Learned estimates of DFT results for materials that may not exist

ML-r²SCAN+U predicts that Ba2ScCrO6 in C2/m has a magnon bandwidth of 39 meV.
ML-r²SCAN gives YV2O6 in P-31m a Debye temperature of the mean phonon frequency of 703 K.
ML-r²SCAN+rVV10 gives YCuP2S6 in P-31c an elastic constant (C13) of 9 GPa.
ML-r²SCAN+rVV10 shifted to the HSE06 gap predicts that FeC2S2O6F6 in P-1 has a direct absorption at 589 nm of 0.0 per μm.
ML-r²SCAN predicts that Zn3MoN4 in I-42m has a largest harvesting figure of 1.49 GPa.
ML-r²SCAN gives Ca2LuSeO6 in P21/c a vibrational free energy (1000 K) of -242 meV/atom.
ML-r²SCAN+rVV10 gives MgCd in Pm-3m a cohesive energy of 1.70 eV/atom.
ML-r²SCAN gives SrAgPtO4 in P31m a cohesive energy with spin-orbit coupling of 4.24 eV/atom.